Surrogate-model predictions for known or invented materials (not simulated directly)

ML-HSE06 run on CrFeCuAgO4 (space group Pmm2) finished: estimated E_g = 2.11 eV
ML-HSE06 run on VCa2O4 (space group Cmce) finished: estimated E_g = 2.29 eV
ML-HSE06 run on Ag2Cu5In2Se8S2 (space group I-42m) finished: estimated E_g = 0.00 eV
ML-HSE06 run on Sn3Sr9N2 (space group P-3m1) finished: estimated E_g = 0.00 eV
ML-HSE06 run on Bi4Hg4SCl4O7 (space group P1) finished: estimated E_g = 3.12 eV
ML-HSE06 run on HfSnO4 (space group Cmm2) finished: estimated E_g = 4.17 eV
ML-HSE06 run on Ca2Co8Ni3Sb4Ir7 (space group P4/mmm) finished: estimated E_g = 0.00 eV
ML-HSE06 run on Ra2PuUO6 (space group I4/mmm) finished: estimated E_g = 2.32 eV
ML-GW (G0W0@HSE06) run on AlGeBi (space group Pm) finished: estimated E_g = 0.27 eV
ML-HSE06 run on N3H13W2O8 (space group C2/c) finished: estimated E_g = 5.69 eV
ML-HSE06 run on Zr2Gd2O5Se2 (space group P21) finished: estimated E_g = 3.01 eV
ML-HSE06 run on SnBaTeO6 (space group R-3c) finished: estimated E_g = 4.58 eV